Machine-learning estimates, not calculations

cubic TiIr3(110) grown on trigonal Ta2N(10-10) by estimated r2SCAN+rVV10 => separation work 4.92 J/m2
R-3m NaYS2(10-14) on Pm-3m ScF3(100) by estimated r2SCAN+rVV10 => separation work 0.87 J/m2
R-3m MoB2(10-11) on P-62m TaN(10-11) by estimated r2SCAN+rVV10 => separation work 3.91 J/m2
orthorhombic NiB(111) grown on rhombohedral NaYS2(10-14) by estimated r2SCAN+rVV10 (remark: this method failed a lab check: work of separation) => separation work 0.74 J/m2
cubic ZrMo2(111) grown on cubic Cu(111) by estimated r2SCAN+rVV10 => separation work 3.99 J/m2
TiN(001)/Li-terminated γ-LiAlO2-structured LiAlO2(101) by estimated r2SCAN+rVV10 (remark: this method failed a lab check: a work of adhesion's change between two substrates) => ideal work of separation (W_sep) 0.72 J/m2
orthorhombic HfTe5(010) grown on orthorhombic Bi2O2S(021) by estimated r2SCAN+rVV10 (remark: this method failed a lab check: work of separation) => separation work 0.37 J/m2
tetragonal Nb3B2(100) grown on tetragonal InGaSb2(001) [zincblende (100)] by estimated r2SCAN+rVV10 (remark: this method failed a lab check: work of separation) => separation work 2.7 J/m2